{"compound": "TlBiCl4", "space_group": "P21/c", "method": "ML-r²SCAN+rVV10", "ρ [g/cm³]": 5.0}
{"compound": "BaCu", "space_group": "R-3m", "method": "ML-rev-vdW-DF2", "ρ [g/cm³]": 4.8}